tetragonal ZnHg4Hf2 (P4/mmm, tetragonal) by ML-DFT (r2SCAN) => estimated band gap 0.0 eV
BaPd2SnAs (I4/mmm) by ML-DFT (r2SCAN) => electron-phonon resistivity at 300 K 26 μΩ cm
orthorhombic Ti2Zr2GeN2 (Pnma, orthorhombic) by ML-DFT (r2SCAN) => estimated band gap 0.0 eV
Na2HgO2(001) [I4/mmm]/BiGaO3(001) [Pcca] junction by ML-r2SCAN+rVV10 (remark: this method failed a lab check) => separation work 0.5 J/m²
monoclinic C4H8N2MnO6 (P2_1/c, monoclinic) by ML-r2SCAN+U+rVV10 => hole effective mass 19 m_e
rhombohedral InTe (R-3m, rhombohedral), O_Te defect, at the defect's most favorable μ limit by ML-r2SCAN+rVV10 with HSE06 band edges (remark: further charges may be stable) => formation energy (E_F = E_g/2) 1.1 eV
orthorhombic SnCs2P2 (Ibam, orthorhombic) by ML-r2SCAN+rVV10 => estimated band gap 1.6 eV
Ac2Hf2O7 (Fd-3m), Hf on Ac's site by ML-hybrid DFT (HSE06) (remark: further charges may be stable) => (0/+) CTL above the VBM 5.1 eV
PbB2O4 (Ama2) by ML-r2SCANh (remark: without LO-TO splitting) => highest optical phonon frequency at Γ 1157 cm^-1
rhombohedral Ni4SbTe (R-3m, rhombohedral) by ML-DFT (r2SCAN) => estimated band gap 0.0 eV
Na2Ta2SeS3 (P3m1), Mg on Na's site, in the growth that favours it most by ML-r2SCAN+rVV10 with HSE06 band edges (remark: further charges may be stable) => formation energy (E_F = E_g/2) 1.0 eV
SiO2–TiO2–Bi2O3 glass (57.4 mol% SiO2, 36.2 mol% TiO2, 6.4 mol% Bi2O3) by ML-r2SCAN with HSE06's shift (remark: a learned potential made the glass; this method failed a lab check) => estimated Tauc band gap 4.4 eV